# A fitted model's guesses (not first-principles results)

Cs₂NiScF₇ [Imma]
functional: ML-hybrid DFT (HSE06)
ion-clamped dielectric constant: 2.26